Estimates from a network trained on simulations (not calculations)

crystal; space group; system; method; remark; result
tetragonal Rh1 V8; I4/mmm; -; ML-r²SCAN; -; bulk elastic modulus 209 GPa
crystalline Ta3Ti on amorphous Al2O3; -; -; ML-r²SCAN; a learned potential made the glass; work per unit area to separate the interface without relaxation 3.56 J/m^2
amorphous silicon yttrium titanium oxide (Y/(Si+Y+Ti) = 0.36, Ti/(Si+Y+Ti) = 0.12); -; -; ML-r²SCAN; a learned potential made the glass; formation energy per atom (ΔEf) -3.27 eV per atom
orthorhombic As3 Ga2 In1(010) surface; Pmn21; -; ML-RPBE; -; E_ads(N) from RPBE 1.87 eV
monoclinic Mo1 O9 Pb3 Ti2; C2; neutral oxygen vacancy, O-rich; ML-r²SCAN; -; E_f 4.69 eV
InGaN2(100) [wurtzite (11-20)] grown on RbNdS2(10-14), coincidence cell 2; -; -; ML-r²SCAN+rVV10 with HSE06 band edges; 4f levels left out; valence-band offset (film minus the substrate) 0.58 eV
Ti4Sn3Si; P21/m; Sn migration by the vacancy mechanism, path: the easiest; ML-r²SCAN on a learned potential's paths; -; E_mig 0.58 eV
interface of Ge with GaAs0.4375P0.4375Sb0.125 on a (110) GaAs substrate; -; -; ML-HSE06 + spin-orbit coupling; this method failed a lab check; conduction-band offset (second layer minus the first layer) 0.20 eV
Y2Si9Ge9O40; P1; -; ML-r²SCAN; -; bulk elastic modulus 44.8 GPa
monoclinic Mn2 O6 P1; C2/m; -; ML-r²SCAN+U; -; hole effective mass mp* 2.70 m₀
interface of β-Al0.75In0.25GaO3 with β-Al1.25In0.25Ga0.5O3 on a (−201) β-AlGaO3 substrate; -; -; an ML model of a dielectric-dependent hybrid + spin-orbit coupling; this method failed a lab check; conduction-band offset (second layer minus the first layer) 0.27 eV
crystalline TaAlN2/amorphous Al2O3 stack; -; -; ML-r²SCAN; a learned potential made the glass; work per unit area to separate the interface without relaxation 2.26 J/m^2
monoclinic Co1 O6 V2; P21/c; -; ML-r²SCAN+U, with HSE06's ε∞; -; static relative permittivity 23.7
trigonal Au12 Ba2 Ga7; P-3; -; ML-r²SCAN; -; formation energy per atom -0.38 eV per atom
trigonal As1 K1 O6 Te1; P312; -; ML-r²SCAN; without LO-TO splitting; highest-frequency Γ mode without LO–TO splitting 721 cm-1
tetragonal P2 Ti2 W1; P4/mbm; W–Ti antisite pair, charge: 0; ML-r²SCAN; -; swap energy ΔE_swap for two nearby atoms 0.89 eV
triclinic C22H30N4O2; P-1; -; ML-r²SCAN+rVV10; -; hole effective mass mp* 9.2 m₀
monoclinic Al3 Ca2 Ga1 Ir2; Cm; -; ML-r²SCAN; -; bulk elastic modulus 69 GPa
rhombohedral Pt1 Ta1 Te3; R-3m; Te–Pt antisite pair, charge: 0; ML-r²SCAN; -; swap energy ΔE_swap for two nearby atoms 2.35 eV
rhombohedral Sb6 Sn1 Te1(10-11) surface; R3m; -; ML-r²SCAN; -; work function Φ 4.43 eV
rhombohedral K1 O2 Y1; R-3m; at 300 K; ML-r²SCAN+rVV10; -; isotopically pure lattice thermal conductivity 10.1 W/mK
rhombohedral Co3 Ni3 Te8(01-15) surface; R-3m; -; ML-r²SCAN; -; work function Φ 4.83 eV
Sr2PbO4; Cmce; -; ML-HSE06; -; estimated VBM–CBM gap 2.78 eV
Cd3Sr on amorphous Al2O3 with 7 O/nm² between them; -; -; ML-r²SCAN; "a learned potential made the glass; this method failed a lab check"; eWF 4.23 eV